1L α-In₂Se₃ (tetrahedral In down) contacted by NiTe₂ by ML-r²SCAN+rVV10 with HSE06 band edges (remark: this method failed a lab check) => electron barrier 0.60 eV
1L ZrS₃ contacted by ZrTe₂ by ML-r²SCAN+rVV10 with HSE06 band edges (remark: this method failed a lab check) => electron barrier 0.36 eV
monolayer PdSe2 on Pb(100) by ML-r²SCAN+rVV10 with HSE06 band edges (remark: this method failed a lab check) => electron barrier 0.68 eV
monolayer MoTe2 on Al(111) by ML-r²SCAN+rVV10 with HSE06 band edges (remark: this method failed a lab check) => electron barrier 0.45 eV
monolayer GeS on Td-WTe2 by ML-r²SCAN+rVV10 with HSE06 band edges (remark: this method failed a lab check) => electron barrier 1.58 eV
1L BiOCl contacted by Al(111) by ML-r²SCAN+rVV10 with HSE06 band edges (remark: this method failed a lab check) => electron barrier -0.27 eV
monolayer SnS on RhTe2 by ML-r²SCAN+rVV10 with HSE06 band edges (remark: this method failed a lab check) => electron barrier 1.53 eV
1L antimonene contacted by Zn(101̄0) by ML-r²SCAN+rVV10 with HSE06 band edges (remark: this method failed a lab check) => electron barrier 0.79 eV